Estimated by a model fitted to DFT

{"formula": "hexagonal NbN(10-10) on Nb(110)", "xc": "ML-predicted r2SCAN+rVV10", "interfacial work of separation [J/m2]": 4.14}
{"formula": "fcc Co(110) on Li2CN2(100)", "xc": "ML-predicted r2SCAN+rVV10", "remark": "this method failed a lab check: work of separation", "interfacial work of separation [J/m2]": 1.04}
{"formula": "CaSO4(001) on CaCrO4(100)", "xc": "ML-predicted r2SCAN+rVV10", "interfacial work of separation [J/m2]": 0.51}
{"formula": "K2MgH4(001) on AlInAs2(100) [zincblende (110)]", "xc": "ML-predicted r2SCAN+rVV10", "interfacial work of separation [J/m2]": 0.46}